formula, symmetry, system, theory, E_vac − E_VBM [eV]
Al₂SiS(101) surface, "I4̄2d, tetragonal", from the bulk band edges, ML-HSE06 hybrid DFT, 5.41
bismuth tantalate (BiTaO₄), "P2/c, monoclinic", "(010) facet, from the bulk band edges", ML-HSE06 hybrid DFT, 6.20
Sc2GaAlTe6, Cm, "(110) surface, from the bulk band edges", ML-HSE06 hybrid DFT, 5.48
Rb2CrO4, Pnma, "(010) surface, from the bulk band edges", ML-r2SCAN meta-GGA, 6.68
indium phosphide (InP), "P6₃mc, hexagonal", "(112̄0) facet, from the bulk band edges", ML-r2SCAN meta-GGA, 5.34
Ba3NbAs3O, Pnma, "(102) surface, from the bulk band edges", ML-HSE06 hybrid DFT, 3.69
Tl₅Se₂Br(101) surface, "I4/mcm, tetragonal", from the bulk band edges, ML-r2SCAN+rVV10, 4.06
GePO3F, P21/c, "(102) surface, from the bulk band edges", ML-HSE06 hybrid DFT, 7.75
FrSc5Se8, C2/m, "(001) surface, from the bulk band edges", ML-r2SCAN+rVV10, 4.16
Tl₂ThTe₃(110) surface, "Pnma, orthorhombic", from the bulk band edges, ML-HSE06 hybrid DFT, 4.76
Cs2HfF6, Fddd, "(001) surface, from the bulk band edges", ML-r2SCAN meta-GGA, 8.03
cesium oxalate (Cs₂C₂O₄), "Pbam, orthorhombic", "(101) facet, from the bulk band edges", ML-r2SCAN meta-GGA, 5.01
BeCdZn2P4, P21, "(101) surface, from the bulk band edges", ML-r2SCAN+rVV10, 4.82
Cs₂Mo₃Te₄(111) surface, "Pm3̄m, cubic", from the bulk band edges, ML-HSE06 hybrid DFT, 3.94
antimony trifluoride (SbF₃), "Pnma, orthorhombic", "(010) facet, from the bulk band edges", ML-r2SCAN meta-GGA, 7.97
Hg₇Zn₈SnS₁₆(011̄) surface, "P1, triclinic", from the bulk band edges, ML-r2SCAN meta-GGA, 5.42